Formula  Symmetry  Theory  Ideal PCE at 0.5 μm absorber thickness (direct transitions only) [%]
Li2LaCeTi4O12  #5  ML-r²SCAN+U shifted to the HSE06 gap  12